Machine-learning estimates, not calculations

[ML-HSE06 hybrid DFT] zincblende GaSb, interstitial vanadium diffusion, +1 charge state: migration barrier = 0.87 eV